# Approximate values from a learned model for possibly hypothetical materials

We ran ML-DFT-r2SCAN on Sr12Ag6Al [Im-3] and found that its predicted bandgap is 0.0 eV.
We ran ML-DFT-r2SCAN on amorphous BP (atomic ratio B:P = 34:66) (remark: a learned potential made the glass) and found that its density (d) is 3.7 g cm⁻³.
When Sc4Mn3Ga [P4/mmm] is calculated with ML-DFT-r2SCAN, the shear modulus G is 42 GPa.
When ScTa2AgN2 [P-3m1] is calculated with ML-DFT-r2SCAN, the electron-phonon resistivity at 300 K is 38 μΩ·cm.
When amorphous Ti23W31Co22Ta24 is calculated with ML-DFT-r2SCAN (remark: a learned potential made the glass), the density (d) is 13.3 g cm⁻³.
When NaYO2 [I41/amd] (temperature: 300) is calculated with ML-DFT-r2SCAN, the isotopically pure average lattice thermal conductivity at 300 K (r2SCAN, BTE) is 8 W/m-K.
When Ni2Ga2O5 [P-1] is calculated with ML-r2SCAN+U, the formation energy from the elements is -1.7 eV per atom.
We ran ML-r2SCAN+rVV10 on amorphous BaGeSe (atomic ratio Ba:Ge:Se = 31:5:64) (remark: a learned potential made the glass) and found that its elastic modulus (E) is 25 GPa.
When La6Hf2Pt9Au [Cmm2] is calculated with ML-PBEsol+SOC, the electron-phonon resistivity at 300 K is 47 μΩ·cm.
We ran ML-RPBE on the Fe2AuC(10-10) surface [P6_3/mmc] and found that its RPBE-calculated oxygen adsorption energy ΔE_O* is 0.4 eV.
We ran ML-DFT-HSE06 on C9H9NNaO7PS [P-1] and found that its clamped-ion dielectric permittivity ε(∞) is 2.8.
When Im-3m Na(100) on C2/c Ba2ZnO3(001) is calculated with ML-r2SCAN+rVV10 (remark: this method failed a lab check), the work of separation is 0.5 J/m^2.
When RbAg2PO4 [I-42m] is calculated with ML-DFT-r2SCAN, the average electron effective mass is 0.4 m_e.
When Ca3Nb2O8 [C2/m] is calculated with ML-DFT-r2SCAN, the average electron effective mass is 2.2 m_e.
We ran ML-HSE06+SOC on the AlGaAs (Al fraction 0.125)–InGaP (In fraction 0.625) heterointerface, (001) orientation, at the in-plane lattice constant of In0.3125Ga0.6875As (remark: this method failed a lab check) and found that its valence-band offset (Al0.125Ga0.875As minus In0.625Ga0.375P) is 0.4 eV.
When a Nb5Te4(100)/YAlO3(001) Schottky contact is calculated with ML-r2SCAN+rVV10 with HSE06 band edges (remark: this method failed a lab check), the Schottky barrier to the conduction band is 3.5 eV.